| Compound | Symmetry | Case | Functional | Remark | Result |
|---|---|---|---|---|---|
| LaY₃Ni₈ | No. 160 | - | ML-DFT-r2SCAN | - | R(650 nm) 60.7 % |
| CaPdSn | Pnma | - | ML-DFT-r2SCAN | - | ε_2^inter(1 eV) 33.3 |
| Sr₃La₂YSi₆Ni₆ | No. 26 | - | ML-DFT-r2SCAN | - | mass density 5.43 g/cm³ |
| hexagonal CdS(101̄0)/hexagonal CaIn₂P₂(0001) interface | - | - | ML-r²SCAN+rVV10 | - | interface dipole Δ 0.59 eV |
| Pm-3m TbMg(100) on I41/amd TiO2(112) | - | - | ML-r²SCAN+rVV10 with HSE06 band edges | this method failed a lab check; 4f levels left out | Schottky barrier Φ_p 3.42 eV |
| Hf₂Cr₂Fe₂Co₃Ru₃ | No. 156 | - | ML-DFT-r2SCAN | - | ε_2^inter(2 eV) 32.3 |
| Y₆GeSe₈ | No. 225 | - | ML-r²SCAN+rVV10 | - | R_min at the reflectivity dip 12.1 % |
| BaLa₂Sn₉ | No. 123 | - | ML-DFT-r2SCAN | - | R(450 nm) 69.0 % |
| TaYO4 | I41md | at 300 K | ML-r²SCAN+U | - | LTC along the c-axis 6.5 W/m·K |
| PrEr₃S₆ | No. 11 | - | ML-DFT-r2SCAN | - | phonon free energy F_ph(100 K) 30.2 meV per atom |
| BiTaO₄ | No. 52 | Co_Bi defect | ML-r²SCAN, against HSE06's band edges | - | deepest defect level measured from the nearest band edge 1.69 eV |
| Ba2PdAuP2 | P-6m2 | - | ML-r²SCAN+rVV10 | - | real relative permittivity (n² − k²) at 633 nm 4.9 |